# Properties predicted by machine learning for possibly hypothetical materials (not simulated directly)

ML-r2SCAN run on Rh2ZnIn in Fm-3m finished: daylight through a 10 nm film = 26.4 %
ML-r2SCAN run on AgPdSi2 in Cmcm finished: daylight through a 10 nm film = 22.4 %
ML-r2SCAN run on CuSrTe2S4 in No. 121 finished: daylight through a 10 nm film = 53.3 %
ML-r2SCAN run on FeLu2 in No. 62 finished: daylight through a 10 nm film = 23.0 %
ML-r2SCAN run on InCaLa2N in No. 123 finished: daylight through a 10 nm film = 30.4 %
ML-r2SCAN run on Pd2Ca5 in No. 15 finished: daylight through a 10 nm film = 53.4 %
ML-r²SCAN+rVV10 run on Hf4ZnS8 in No. 216 finished: daylight through a 10 nm film = 84.4 %
ML-r2SCAN run on GaAgTm in No. 187 finished: daylight through a 10 nm film = 30.9 %